1. BeSnAs2 (space group I-42d), Sb on Sn's site, in the growth that favours it most: ML-r2SCAN with HSE06 band edges (remark: further charges may be stable) formation energy with Fermi level in mid gap 0.90 eV